At the ML-r²SCAN with HSE06 band edges level, MoAl5 on AlN(0001) (remark: this method failed a lab check) shows an n-type Schottky barrier of 2.57 eV.
According to ML-r²SCAN with HSE06 band edges, the β-Ga₂O₃(-201)–YB₂ interface (remark: this method failed a lab check) has an n-type Schottky barrier of -0.28 eV.
At the ML-r²SCAN with HSE06 band edges level, the c-BN(001)–Zr₆FeAl₂ interface (remark: this method failed a lab check) shows an n-type Schottky barrier of 3.21 eV.
According to ML-r²SCAN with HSE06 band edges, the c-BN(001)–TiTe interface (remark: this method failed a lab check) has an n-type Schottky barrier of 2.87 eV.